Surrogate-model predictions

ML-r²SCAN+rVV10 predicts that Cu3Au(111) on ZnF2(110) (rutile structure) (remark: this method failed a lab check: a work of adhesion's change between two substrates) has a work of separation of 0.68 J/m². ML-r²SCAN+rVV10 predicts that cubic CoAl(110)/hexagonal WS$_2$(0001) (remark: this method failed a lab check: work of separation) has a work of separation of 0.95 J/m². ML-r²SCAN+rVV10 predicts that Fm-3m ScS(100) on Pm-3n Nb3Pt(111) has a work of separation of 2.32 J/m². ML-r²SCAN+rVV10 predicts that P-3m1 PtTe2(0001) on R-3m RbHoSe2(11-20) (remark: this method failed a lab check: work of separation) has a work of separation of 0.43 J/m². ML-r²SCAN+rVV10 predicts that orthorhombic VB(010)/orthorhombic InS(010) (remark: this method failed a lab check: work of separation) has a work of separation of 3.05 J/m². ML-r²SCAN+rVV10 predicts that cubic ZrRh$_3$(111)/hexagonal Ho(0001) has a work of separation of 3.98 J/m². ML-r²SCAN+rVV10 predicts that cubic HfW$_2$(110)/cubic RuAl(110) has a work of separation of 4.93 J/m². ML-r²SCAN+rVV10 gives P-62m CaAgP(10-10) on Fm-3m BaTe(100) a work of separation of 0.81 J/m². ML-r²SCAN+rVV10 gives I4/mmm WSi2(001) on Fm-3m PmPo(100) a work of separation of 2.05 J/m². ML-r²SCAN+rVV10 predicts that cubic Fe(111)/orthorhombic HfTe$_5$(010) has a work of separation of 1.38 J/m². ML-r²SCAN+rVV10 predicts that monoclinic TaS$_3$(10$\bar{1}$)/cubic RbBr(110) (remark: this method failed a lab check: work of separation) has a work of separation of 0.26 J/m². ML-r²SCAN+rVV10 predicts that orthorhombic W$_2$C(111)/cubic TaC(100) has a work of separation of 3.62 J/m². ML-r²SCAN+rVV10 gives the interface between Hf(0001) and LaGaO$_3$(100) (remark: this method failed a lab check: a work of adhesion's change between two substrates) a work of separation of 3.44 J/m². ML-r²SCAN+rVV10 predicts that the interface between Ir(111) and WC-terminated W$_2$C(110) (remark: this method has passed no lab check, and failed one on pairs that react) has a work of separation of 4.61 J/m². ML-r²SCAN+rVV10 gives α-MoB(001)/cubic GaSb(110) (remark: this method failed a lab check: work of separation) a work of separation of 1.59 J/m². ML-r²SCAN+rVV10 gives cubic YZn(110)/hexagonal CaIn$_2$P$_2$(0001) (remark: this method failed a lab check: work of separation) a work of separation of 2.38 J/m². ML-r²SCAN+rVV10 predicts that the interface between Ta(110) and B-terminated NbB$_2$(0001) (remark: this method has passed no lab check, and failed one on pairs that react) has a work of separation of 6.62 J/m². ML-r²SCAN+rVV10 gives Fm-3m Pt(111) on I-42m Zr3GeO8(101) (remark: this method failed a lab check: work of separation) a work of separation of 1.59 J/m². ML-r²SCAN+rVV10 predicts that Fm-3m Ni(111) on I41/amd Mg2NF(100) (remark: this method failed a lab check: work of separation) has a work of separation of 1.5 J/m². ML-r²SCAN+rVV10 gives hexagonal Ti(10$\bar{1}$1)/hexagonal Pt$_2$Si$_3$(0001) a work of separation of 4.08 J/m². ML-r²SCAN+rVV10 predicts that I4/mcm Cr5B3(101) on Pmn21 Cu2MgSiS4(010) (remark: this method failed a lab check: work of separation) has a work of separation of 2.18 J/m². ML-r²SCAN+rVV10 predicts that hexagonal Ru(10$\bar{1}$1)/cubic K$_2$PdCl$_6$(110) (remark: this method failed a lab check: work of separation) has a work of separation of 1.77 J/m². ML-r²SCAN+rVV10 predicts that hexagonal MoS$_2$(0001)/rhombohedral CaPtF$_6$(11$\bar{2}$0) has a work of separation of 0.33 J/m². ML-r²SCAN+rVV10 gives trigonal ZrS$_2$(0001)/tetragonal SnO$_2$(101) a work of separation of 0.29 J/m². ML-r²SCAN+rVV10 predicts that hexagonal Be(0001)/hexagonal Mg(10$\bar{1}$1) has a work of separation of 1.97 J/m². ML-r²SCAN+rVV10 predicts that cementite-type Cr$_3$C(001)/hexagonal HfB$_2$(0001) has a work of separation of 6.54 J/m². ML-r²SCAN+rVV10 gives triclinic Bi$_4$O$_7$(010)/tetragonal CsN$_3$(100) a work of separation of 0.54 J/m². ML-r²SCAN+rVV10 predicts that orthorhombic YGe$_3$(010)/hexagonal V$_2$AlC(0001) has a work of separation of 4.1 J/m². ML-r²SCAN+rVV10 gives tetragonal CuAu(101)/tetragonal PrOBr(001) (remark: this method failed a lab check: work of separation) a work of separation of 0.4 J/m². ML-r²SCAN+rVV10 predicts that P63/mmc CrSb(10-10) on Fm-3m CaSe(100) (remark: this method failed a lab check: work of separation) has a work of separation of 0.32 J/m². ML-r²SCAN+rVV10 predicts that Cu3Au-type PaIr$_3$(100)/cubic ZnS(110) (remark: this method failed a lab check: work of separation) has a work of separation of 2.06 J/m². ML-r²SCAN+rVV10 predicts that P42/mnm TiO2(100) on Immm RbO(011) has a work of separation of 0.49 J/m².